Estimates, from a fitted model

ML-estimated C11 [GPa]:
Rb₃Zn₂Ni₃Cl₁₃: 37
CoFe2S4: 110
LiTe2Bi: 57
CaFe₂: 110
tetragonal IBrH (P4/nmm, #129): 13
F₂: 6.3
KRbF2: 62
tetragonal SrNd₀.₁₅Gd₀.₈₅CoO₄ (I4/mmm, #139): 230
Sr₀.₉Pr₀.₁: 19
EuSi₈: 160
Sb₈Rh: 110
Co₀.₅₇Ni₃.₄₃: 270
CsAgSe: 41
Ta₁.₈Sr₂.₂C₂.₆₈: 210
Ag₂PbBrCl₃: 39
MoSi0.686In0.294: 330
praseodymium titanate: 300
Zn₀.₇₅₂Fe₀.₁₈₈O: 210
ZnSb₂: 69
Ho₂Zr₂O₇: 320
Zn0.74Ca0.18Mg0.08Nd1.85Ho0.15O4: 210
CoMnV: 230
RbErTe2 (R-3m): 57
Bi₀.₀₃Nd₁.₉₇O₃: 210